Estimates from a network trained on simulations for materials that may not exist (not first-principles results)

| compound | space group | case | theory | E_surf [J/m^2] |
|---|---|---|---|---|
| NiN2O2F4 | P21/c | (011) slab | ML-r²SCAN | 0.3 |
| Ca3GeO5 | P4/ncc | (001) slab | ML-r²SCAN | 1.2 |